# Surrogate-model predictions (not calculations)

| Formula | Space group | Theory | Remark | Predicted band gap [eV] |
|---|---|---|---|---|
| Re3ZnAl3Ge2 | P-62m | ML-DFT (r2SCAN) | - | 0.00 |
| Rb6La2PrAg3F18 | #1 | ML-r2SCAN+U | 4f levels left out | 3.38 |